Estimated by a model fitted to DFT

At the surrogate r2SCAN+rVV10 level, Fd-3m MgAl2O4(110) on Fm-3m RbH(110) shows an ideal work of separation of 1 J/m2.